{"formula": "lead bismuth telluride Pb3Bi4Te6", "sg": "#166", "case": "bismuth interstitial migration, path: the easiest", "xc": "ML-r2SCAN+rVV10 on a learned potential's paths", "migration barrier [eV]": 0.75}
{"formula": "Zn2Ta2O7", "sg": "Cmc21", "case": "Zn migration by the vacancy mechanism, charge: 2, path: the easiest", "xc": "ML-r2SCAN on a learned potential's paths", "migration barrier [eV]": 1.39}
{"formula": "CuAs2O6", "sg": "P-1", "case": "Cu migration by the vacancy mechanism, charge: 2, path: the easiest", "xc": "ML-r2SCAN on a learned potential's paths", "migration barrier [eV]": 1.53}
{"formula": "intermetallic ZrTiRh2Bi2", "sg": "#6", "case": "titanium interstitial migration, path: the easiest", "xc": "ML-HSE06 on a learned potential's paths", "migration barrier [eV]": 1.26}
{"formula": "FePdAs2O6", "sg": "#15", "case": "migration of the iron vacancy, ion charge: 1, path: the easiest", "xc": "ML-r2SCAN+U on a learned potential's paths", "migration barrier [eV]": 1.27}
{"formula": "intermetallic YTaNb2Co2", "sg": "#65", "case": "migration of the cobalt vacancy, path: the easiest", "xc": "ML-r2SCAN on a learned potential's paths", "migration barrier [eV]": 1.60}
{"formula": "copper iron tin sulfide Cu2FeSnS4", "sg": "#121", "case": "migration of the copper vacancy, ion charge: 1, path: the easiest", "xc": "ML-r2SCAN on a learned potential's paths", "migration barrier [eV]": 0.94}
{"formula": "intermetallic DyMg2Rh3", "sg": "#139", "case": "dysprosium interstitial migration, path: the easiest", "xc": "ML-r2SCAN on a learned potential's paths", "migration barrier [eV]": 0.86}
{"formula": "zirconium gallium carbide Zr4GaC3", "sg": "#194", "case": "migration of the carbon vacancy, path: the easiest", "xc": "ML-r2SCAN on a learned potential's paths", "migration barrier [eV]": 3.43}
{"formula": "hexagonal close-packed Mo", "case": "migration of the molybdenum vacancy, path: the easiest", "xc": "ML-r2SCAN on a learned potential's paths", "migration barrier [eV]": 1.24}
{"formula": "Sn12Ge4TeSe12S3", "sg": "P1", "case": "Te migration by the interstitial mechanism, path: the easiest", "xc": "ML-HSE06 on a learned potential's paths", "migration barrier [eV]": 0.45}
{"formula": "lithium gallium molybdenum oxide LiGaMo2O8", "sg": "#2", "case": "migration of the oxygen vacancy, ion charge: -2, path: the easiest", "xc": "ML-r2SCAN on a learned potential's paths", "migration barrier [eV]": 0.79}
{"formula": "Zr5AgSn3", "sg": "P63/mcm", "case": "Zr migration by the vacancy mechanism, path: the easiest", "xc": "ML-r2SCAN on a learned potential's paths", "migration barrier [eV]": 1.32}
{"formula": "Ba2La3YCo2O10", "sg": "Imm2", "case": "Y migration by the vacancy mechanism, charge: 3, path: the easiest", "xc": "ML-r2SCAN+U on a learned potential's paths", "migration barrier [eV]": 2.98}
{"formula": "Lu3CuSiSe7", "sg": "#5", "case": "migration of the lutetium vacancy, ion charge: 1, path: the easiest", "xc": "ML-HSE06 on a learned potential's paths", "migration barrier [eV]": 1.15}
{"formula": "ordered Sr0.5Ca0.5Al2", "sg": "#216", "case": "migration of the strontium vacancy, path: the easiest", "xc": "ML-r2SCAN on a learned potential's paths", "migration barrier [eV]": 1.42}
{"formula": "indium aluminum oxide InAlO3", "sg": "#15", "case": "migration of the aluminum vacancy, ion charge: 2, path: the easiest", "xc": "ML-r2SCAN on a learned potential's paths", "migration barrier [eV]": 2.18}
{"formula": "ordered Ga0.25Al0.75P", "sg": "#215", "case": "migration of the aluminum vacancy, ion charge: 3, path: the easiest", "xc": "ML-HSE06 on a learned potential's paths", "migration barrier [eV]": 1.83}
{"formula": "NaBr·H2O", "sg": "#63", "case": "migration of the hydrogen vacancy, ion charge: 1, path: the easiest", "xc": "ML-HSE06 on a learned potential's paths", "migration barrier [eV]": 0.26}
{"formula": "magnesium gallium oxide MgGa4O7", "sg": "#15", "case": "magnesium interstitial migration, ion charge: 2, path: the easiest", "xc": "ML-r2SCAN on a learned potential's paths", "migration barrier [eV]": 0.89}
{"formula": "strontium hafnium oxide Sr4HfO6", "sg": "#167", "case": "migration of the oxygen vacancy, ion charge: -2, path: the easiest", "xc": "ML-r2SCAN on a learned potential's paths", "migration barrier [eV]": 0.66}
{"formula": "intermetallic RhBi", "sg": "#63", "case": "migration of the rhodium vacancy, path: the easiest", "xc": "ML-r2SCAN on a learned potential's paths", "migration barrier [eV]": 1.60}
{"formula": "BaSrTiS4", "sg": "P21/m", "case": "S migration by the interstitial mechanism, path: the easiest", "xc": "ML-r2SCAN+rVV10 on a learned potential's paths", "migration barrier [eV]": 0.53}
{"formula": "NaLaSb", "sg": "P63/mmc", "case": "La migration by the vacancy mechanism, path: the easiest", "xc": "ML-r2SCAN on a learned potential's paths", "migration barrier [eV]": 1.56}
{"formula": "Ca2GaSbO6", "sg": "#146", "case": "calcium interstitial migration, ion charge: 2, path: the easiest", "xc": "ML-r2SCAN on a learned potential's paths", "migration barrier [eV]": 0.86}
{"formula": "BiCo3", "sg": "P63/mmc", "case": "Co migration by the vacancy mechanism, path: the easiest", "xc": "ML-r2SCAN on a learned potential's paths", "migration barrier [eV]": 1.07}
{"formula": "zinc tungsten oxide Zn2WO4", "sg": "#20", "case": "migration of the oxygen vacancy, ion charge: -2, path: the easiest", "xc": "ML-r2SCAN on a learned potential's paths", "migration barrier [eV]": 0.97}
{"formula": "CuAlO2", "sg": "I-42d", "case": "Cu migration by the vacancy mechanism, charge: 1, path: the easiest", "xc": "ML-r2SCAN on a learned potential's paths", "migration barrier [eV]": 0.39}
{"formula": "CsLiMo3O10", "sg": "Pnma", "case": "Li migration by the interstitial mechanism, charge: 1, path: the easiest", "xc": "ML-r2SCAN on a learned potential's paths", "migration barrier [eV]": 0.52}
{"formula": "Sc2Se3", "sg": "Fddd", "case": "Sc migration by the interstitial mechanism, charge: 3, path: the easiest", "xc": "ML-HSE06 on a learned potential's paths", "migration barrier [eV]": 2.09}
{"formula": "copper zinc molybdenum oxide Cu2ZnMo2O8", "sg": "#146", "case": "zinc interstitial migration, ion charge: 3, path: the easiest", "xc": "ML-HSE06 on a learned potential's paths", "migration barrier [eV]": 0.51}
{"formula": "Sc2Te3", "sg": "C2/m", "case": "Te migration by the interstitial mechanism, path: the easiest", "xc": "ML-r2SCAN on a learned potential's paths", "migration barrier [eV]": 0.38}